Surrogate-model predictions

Calculations on Pbcn Mo2C(101) on Cmcm ZrTe5(010) with ML-predicted r²SCAN+rVV10 yield an ideal work of separation (W_sep) of 1.79 J/m². With ML-predicted r²SCAN+rVV10, we obtain for a P2_12_12_1 BeO2H2(001)/I-4 BPO4(100) junction an ideal work of separation (W_sep) of 0.64 J/m². With ML-predicted r²SCAN+rVV10, we obtain for I4/mcm Hf2Si(101) on Fm-3m Rb2O(111) (remark: this method failed a lab check: work of separation) an ideal work of separation (W_sep) of 1.45 J/m². With ML-predicted r²SCAN+rVV10, we obtain for an I4/mcm Zr2Ni(110)/R-3m CuInO2(01-12) junction (remark: this method failed a lab check: work of separation) an ideal work of separation (W_sep) of 3.5 J/m². With ML-predicted r²SCAN+rVV10, we obtain for Fm-3m NbC(100) on Cmcm Pd3S(111) an ideal work of separation (W_sep) of 2.76 J/m². Calculations on a Pnma ZrGe(001)/P-3m1 CaMg2Sb2(0001) junction with ML-predicted r²SCAN+rVV10 (remark: this method failed a lab check: work of separation) yield an ideal work of separation (W_sep) of 1.25 J/m². With ML-predicted r²SCAN+rVV10, we obtain for a Pmmn Cu3Al(100)/P6_3/mmc Pt2Si3(0001) junction an ideal work of separation (W_sep) of 2.66 J/m². With ML-predicted r²SCAN+rVV10, we obtain for an I4_1/amd Sn(110)/P4_2/nmc HfO2(100) junction (remark: this method failed a lab check: work of separation) an ideal work of separation (W_sep) of 0.8 J/m².